Estimates, from a fitted model

# ML-estimated melting point [kelvin]; ML-estimated highest zone-center phonon frequency [cm⁻¹]
SbF₅ (C2/m): 379 742
AlInO3: 2206 725
Nb₂CuF₁₂: 627 784
TeF₅: 325 695
CsTi₂SbO₆: 1351 874
Ca₂As: 1824 248
CsCd₃F₇: 1190 464
Cs₂Ir₃S₂: 1190 451